Ru4Co3RbO12 in Im-3, #204 | ML-r2SCAN+U | predicted bandgap 0.00 eV
ScSr/a-Al2O3 interface | ML-DFT (r2SCAN) (remark: a learned potential made the glass; this method failed a lab check) | effective workfunction Φ_eff 3.23 eV
Sn2InZnNa4N2 in Cmcm, #63, (100) slab | ML-DFT (r2SCAN) | surface energy γ 0.41 J m-2
PtSiSb2 in P3_1, #144, (11-20) slab | ML-r2SCAN+rVV10 | surface energy γ 0.98 J m-2
NbW/a-HfSiO4 interface | ML-DFT (r2SCAN) (remark: a learned potential made the glass) | unrelaxed work of separation 2.02 J m-2
Ag2GeH6 in P2_1/c, #14 | ML-DFT (r2SCAN) | electron effective mass m* 0.50 m_e
Au15Ga2CdCa3 in P-1, #2, (112) slab | ML-DFT (r2SCAN) | WF 4.24 eV
SnZnNa2Se4 in I-4, #82, substitutional Sr on the Na site | ML-r2SCAN with HSE06 band edges (remark: further charges may be stable) | donor level (+1/0) above Ev 2.15 eV
Sr(111) on SiO2(101) (α-cristobalite structure) | ML-r2SCAN+rVV10 (remark: this method failed a lab check) | W_sep 0.47 J m-2
Rb3TlZnTe2Se3 in P21 | ML-DFT (r2SCAN) (remark: without LO-TO splitting) | top zone-centre optical mode 233 cm-1
amorphous Nb94Cu6 oxide | ML-r2SCAN+rVV10 (remark: a learned potential made the glass) | density 4.20 g/cc
CrTi2Si3 in Pmmn, #59 | ML-DFT (r2SCAN) | average linear thermal expansivity at T = 300 K 9.1 ppm/°C
CrTi7 in R-3m, #166, (01-11) slab | ML-DFT (r2SCAN) | WF 3.56 eV
a-As39Sn14Te47 | ML-r2SCAN+rVV10 (remark: a learned potential made the glass) | density 5.56 g/cc
monolayer Bi2Se3 on Cu(110) | ML-r2SCAN+rVV10 | unrelaxed work of separation W_sep 1.64 J m-2
ZnCdTe2 in P3m1, #156, substitutional Al on the Cd site | ML-r2SCAN+rVV10 with HSE06 band edges (remark: further charges may be stable) | acceptor level (0/-1) above Ev 1.87 eV
monolayer MoSe2 on RhTe2 | ML-r2SCAN+rVV10 | unrelaxed work of separation W_sep 0.33 J m-2
BiGaLi2N4 in R-3m, #166, temperature: 300 | ML-DFT (r2SCAN) | r2SCAN-BTE orientationally averaged lattice thermal conductivity at 300 K in the isotopically pure limit 6.5 W/mK
Ga4SbAs2P in C2, #5, (310) slab | ML-r2SCAN+rVV10 | surface energy γ 0.83 J m-2
SnZn2Se4 in I-4, #82, substitutional vanadium on the Sn site | ML-hybrid DFT (HSE06) (remark: further charges may be stable) | acceptor level (0/-1) above Ev 0.71 eV
Ga2CaGeN4 in P3_121, #152 | ML-DFT (r2SCAN) | total (electronic + ionic) dielectric constant 14.5
amorphous Si29Ga11Te42S18 | ML-r2SCAN+D3 (remark: a learned potential made the glass) | energy of formation -0.20 eV atom⁻¹
HfPbO4 in P2/c, #13, (010) slab | ML-DFT (r2SCAN) | IP 7.26 eV
Hf2Au6Al in C2/m | ML-DFT (r2SCAN) | ΔHf -0.48 eV atom⁻¹
IrGa2Sr3O6 in Cmcm, #63 | ML-r2SCAN+U | compression modulus 114 GPa
Sc2BiCsO6 in R-3, #148 | ML-DFT (r2SCAN) | high-frequency dielectric constant ε∞ (r2SCAN) 3.47
Fm-3m NaI(110) on I-42d MgGeP2(110) | ML-r2SCAN+rVV10 (remark: this method failed a lab check) | W_sep 0.39 J m-2
FeGaZn6Gd2Ge4 in Cmmm, #65 | ML-r2SCAN+rVV10 | compression modulus 91 GPa
Ni6CoV in Amm2, #38 | ML-DFT (r2SCAN) | predicted bandgap 0.00 eV
Tc5Co2Si2 in I4/mmm, #139 | ML-DFT (r2SCAN) | bulk resistivity at room temperature 45.2 μΩ cm
RuNi2Se4 in R-3, #148, (10-17) slab | ML-DFT (r2SCAN) | WF 5.19 eV
Al2GaAs3 in Cc, #9, interstitial As | ML-r2SCAN with HSE06 band edges (remark: further charges may be stable) | donor level (+1/0) above Ev 0.74 eV